Neural-network predictions (not simulated directly)

- vaterite-type ErBO3 [C2/c, no. 15], 300 K: ML-r2SCAN lattice contribution to the thermal conductivity 6.0 W m-1 K-1